# A fitted model's guesses (not first-principles results)

Crystal; Space group; Theory; Resistivity times mean free path along best axis [×10⁻¹⁶ Ω m²]
Nb5NiPt6; Immm; ML-DFT (r2SCAN); 10.6
PdCu3As; P4/nmm; ML-DFT (r2SCAN); 12.2
Zr5Au2C3; R3m; ML-DFT (r2SCAN); 16.7
Ge3Ag8; C2/m; ML-DFT (r2SCAN); 12.1
Zr4In2VN; P-3m1; ML-DFT (r2SCAN); 26.9
Sc3In4Ge; I4/mmm; ML-DFT (r2SCAN); 16.2
Zr5NSb3; Amm2; ML-DFT (r2SCAN); 18.4
SrV4Zn2Cu2; I4/mmm; ML-DFT (r2SCAN); 14.4